Surrogate-model predictions

α-quartz silicon dioxide (P3<sub>2</sub>21), Cd<sub>Si</sub>-Fe<sub>i</sub> associate by surrogate HSE06 hybrid DFT => E<sub>bind</sub> for Cd<sub>Si</sub><sup>0</sup> + Fe<sub>i</sub><sup>+2</sup> -> (Cd<sub>Si</sub>-Fe<sub>i</sub>)<sup>+2</sup> (energy released on pairing) 2.1 eV
zinc(II) oxide (ZnO) (P6<sub>3</sub>mc), migration of the silicon interstitial, wurtzite, neutral charge state by ML-r2SCAN meta-GGA => migration barrier 0.95 eV
La2O3 (P-3m1), Ta migration by the interstitial mechanism, hexagonal, charge +2 by ML-predicted HSE06 hybrid DFT => migration barrier 1.72 eV
indium sesquioxide (In<sub>2</sub>O<sub>3</sub>) (Ia-3), migration of the P<sub>In</sub>–Vac<sub>In</sub> pair, bixbyite, 1- charge state by surrogate HSE06 hybrid DFT => migration barrier 2.72 eV
α-gallium(III) nitride, Cl<sub>N</sub>-Vac<sub>Ga</sub> associate by ML-predicted HSE06 hybrid DFT (remark: shallow levels aren't counted) => ε(+2/+1) − E<sub>v</sub> 0.46 eV
monoclinic HfO2 (P21/c), Si on O's site next to interstitial vanadium (V, which isn't a vacancy) by estimated HSE06 hybrid DFT => E<sub>bind</sub> for Si<sub>O</sub><sup>-2</sup> + vanadium<sub>i</sub><sup>-1</sup> -> (Si<sub>O</sub>-vanadium<sub>i</sub>)<sup>-3</sup> (energy released on pairing) 0.58 eV
carbon (C) (Fd-3m), migration of the ruthenium interstitial, diamond-cubic, 1+ charge state by ML-r2SCAN meta-GGA => migration barrier 2.62 eV
molybdenum(IV) sulfide (MoS<sub>2</sub>) (P6<sub>3</sub>/mmc), migration of the tungsten interstitial, bulk 2H, 1+ charge state by ML-estimated r2SCAN meta-GGA => migration barrier 1.27 eV